Machine-learning estimates, not calculations

Task: estimate the ML-estimated r2SCAN+rVV10 result for orthorhombic K2PtS2(011) deposited on hexagonal AgCoO2(10-10).
Answer: work of separation per unit area 0.53 J/m²

Q: What does ML-estimated r2SCAN+rVV10 give for cubic ZrN(100) deposited on tetragonal Zr2Ni(211)?
A: The work of separation per unit area is 2.99 J/m².

Task: estimate the ML-estimated r2SCAN+rVV10 result for trigonal ZrTe2(0001) deposited on tetragonal NbP(001).
Answer: work of separation per unit area 1.96 J/m²

Task: estimate the ML-estimated r2SCAN+rVV10 result for I4/m Nb5Se4(100) on Pbca HfO2(010) (remark: this method failed a lab check: work of separation).
Answer: work of separation per unit area 0.37 J/m²

Q: What does ML-estimated r2SCAN+rVV10 give for fluorite-type PtIn2(110) deposited on cubic YZn(100)?
A: The work of separation per unit area is 2.5 J/m².

Q: What does ML-estimated r2SCAN+rVV10 give for Pmmn Cu3Ge(001) on I4/mcm Ta2Si(112)?
A: The work of separation per unit area is 3.96 J/m².

Task: estimate the ML-estimated r2SCAN+rVV10 result for orthorhombic OsP2(101) deposited on cubic MgAl2O4(100).
Answer: work of separation per unit area 1.98 J/m²

Task: estimate the ML-estimated r2SCAN+rVV10 result for rhombohedral LaCuO3(01-12) deposited on hexagonal MoN(10-10).
Answer: work of separation per unit area 4.83 J/m²

Q: What does ML-estimated r2SCAN+rVV10 give for trigonal PtSe2(0001) deposited on hexagonal BaAgSb(0001) (remark: this method failed a lab check: work of separation)?
A: The work of separation per unit area is 0.62 J/m².

Q: What does ML-estimated r2SCAN+rVV10 give for cubic Nb3Ge(100) deposited on cubic NaF(100) (remark: this method failed a lab check: work of separation)?
A: The work of separation per unit area is 0.64 J/m².

Q: What does ML-estimated r2SCAN+rVV10 give for NaTl-type LiGa(110) deposited on cubic ScB12(110)?
A: The work of separation per unit area is 2.74 J/m².

Q: What does ML-estimated r2SCAN+rVV10 give for the interface between Sr(001) and B-terminated ZrB2(0001) (remark: this method has passed no lab check, and failed one on pairs that react)?
A: The interface separation energy is 3.03 J/m².

Q: What does ML-estimated r2SCAN+rVV10 give for cubic CoSi2(111) deposited on cubic CeO2(110) (remark: this method failed a lab check: work of separation)?
A: The work of separation per unit area is 1.35 J/m².

Q: What does ML-estimated r2SCAN+rVV10 give for I-4 Ni3P(100) on Pna21 BiInO3(010) (remark: this method failed a lab check: work of separation)?
A: The work of separation per unit area is 1.53 J/m².

Task: estimate the ML-estimated r2SCAN+rVV10 result for rhombohedral TlBiS2(0001) deposited on cubic Li2Te(111).
Answer: work of separation per unit area 0.24 J/m²

Task: estimate the ML-estimated r2SCAN+rVV10 result for orthorhombic Co2Si(001) deposited on orthorhombic BaGeO3(001) (remark: this method failed a lab check: work of separation).
Answer: work of separation per unit area 1.06 J/m²

Task: estimate the ML-estimated r2SCAN+rVV10 result for Im-3m W(110) on P63/mcm Hf5Ge3(0001).
Answer: work of separation per unit area 4.27 J/m²

Q: What does ML-estimated r2SCAN+rVV10 give for Cc Ga2Se3(010) on Amm2 BaTiO3(010)?
A: The work of separation per unit area is 0.99 J/m².

Q: What does ML-estimated r2SCAN+rVV10 give for Pm-3m YAg(111) on I4/mmm Ba4As2O(101) (remark: this method failed a lab check: work of separation)?
A: The work of separation per unit area is 1.34 J/m².

Task: estimate the ML-estimated r2SCAN+rVV10 result for B2 TbMg(110) deposited on orthorhombic NbB(111).
Answer: work of separation per unit area 3.01 J/m²

Q: What does ML-estimated r2SCAN+rVV10 give for hexagonal Cd(0001) deposited on hexagonal Ti5Si3(0001)?
A: The work of separation per unit area is 2.04 J/m².

Task: estimate the ML-estimated r2SCAN+rVV10 result for P-3m1 Co2AlSi2(11-20) on I4/mmm MoSi2(101).
Answer: work of separation per unit area 3.28 J/m²

Q: What does ML-estimated r2SCAN+rVV10 give for orthorhombic YSi(001) deposited on hexagonal PtSn(10-11)?
A: The work of separation per unit area is 2.86 J/m².

Q: What does ML-estimated r2SCAN+rVV10 give for P6422 TaSi2(0001) on I4/mcm TlInTe2(110) (remark: this method failed a lab check: work of separation)?
A: The work of separation per unit area is 1.36 J/m².